Estimates for ideal, clean interfaces

[ML-r2SCAN+rVV10] P6/mmm YCu5(0001) on P63/mmc Na3As(10-10) (remark: this method failed a lab check: work of separation): work of separation = 1.29 J/m²
[ML-r2SCAN+rVV10] LaCd(111) deposited on HgIn(011̄2): work of separation = 2.05 J/m²